Surrogate-model predictions for known or invented materials (not calculations)

ML-r2SCAN meta-GGA run on SrCdF4 (space group Pnma) finished: high-frequency relative permittivity = 2.43
ML-HSE06, on the structure from r²SCAN run on Li2CaHf7Mn7O23 (space group P3m1) finished: high-frequency relative permittivity = 3.84
ML-HSE06 hybrid DFT run on Na15Tl3W7S30 (space group R-3m) finished: high-frequency relative permittivity = 4.16
ML-r2SCAN meta-GGA run on LiSiO(OH)3 (space group Pc) finished: high-frequency relative permittivity = 2.31
ML-r²SCAN and r²SCAN+rVV10 run on TeAsS (space group P2_12_12) finished: high-frequency relative permittivity = 11.3
ML-HSE06 hybrid DFT run on ordered Hf0.5Ti0.5SnGe2O7 (space group P-1) finished: high-frequency relative permittivity = 3.94
ML-r2SCAN meta-GGA run on SrHf(PO4)2 (space group C2/m) finished: high-frequency relative permittivity = 2.82
ML-HSE06 hybrid DFT run on Sr2MnMoO6 (space group I4/m) finished: high-frequency relative permittivity = 5.63